ML-DFT (r2SCAN) predicts that the calcium tin oxide Ca₂SnO₄ [I4/mmm, tetragonal] has a static relative permittivity of 37.